ML estimates (not calculations)

ML-r2SCAN with HSE06 band edges run on indium vanadate [P2/c], vacancy on the In sublattice, under the most favorable growth conditions for the defect (remark: further charges may be stable) finished: ΔH_f (E_F = E_VBM + E_g/2) = 3.85 eV
ML-r2SCAN with HSE06 band edges run on CuSbK2 [I-42d], Cu vacancy, in the growth that favours it most (remark: further charges may be stable) finished: ΔH_f (E_F = E_VBM + E_g/2) = 0.13 eV
ML-r2SCAN with HSE06 band edges run on silicon [Fd3̄m], H at an interstitial site, under the most favorable growth conditions for the defect (remark: further charges may be stable) finished: ΔH_f (E_F = E_VBM + E_g/2) = 2.14 eV
an ML model of the study of a defect (r2SCAN, against HSE06's band edges) run on indium orthoborate [P3̄1c], H at an interstitial site (remark: further charges may be stable) finished: E_form (mid-gap Fermi level, growth conditions favoring the defect) = 0.64 eV
ML-r2SCAN+rVV10 with HSE06 band edges run on BaYAgSe₃ [Cmcm], Tb atom occupying an Y lattice site, under the most favorable growth conditions for the defect (remark: further charges may be stable) finished: ΔH_f (E_F = E_VBM + E_g/2) = 0.03 eV
ML-r2SCAN with HSE06 band edges run on Cd4La6MoO16 [I-43m], O vacancy, in the growth that favours it most (remark: further charges may be stable) finished: ΔH_f (E_F = E_VBM + E_g/2) = -0.38 eV
ML-r2SCAN with HSE06 band edges run on Ba2SnO4 [I4/mmm], Cu on Ba's site, in the growth that favours it most (remark: further charges may be stable) finished: ΔH_f (E_F = E_VBM + E_g/2) = 1.98 eV
ML-r2SCAN+rVV10 with HSE06 band edges run on Bi₂Se₂S [Pnma], Pb atom occupying a Bi lattice site, under the most favorable growth conditions for the defect (remark: further charges may be stable) finished: ΔH_f (E_F = E_VBM + E_g/2) = 0.31 eV